Estimates from a network trained on simulations for materials that may not exist.

Calculations on F at the S position in orthorhombic SiSeS (Cmmm, orthorhombic) with ML-DFT-HSE06 (remark: further charges may be stable) yield a (0/1-) defect level above the top of the valence band of 2.02 eV.
Calculations on monoclinic Cd(Ge5Rb3O2N2)(N3) (P2_1/c, monoclinic) with ML-r2SCAN+D4 yield an ε(0) of 9.6.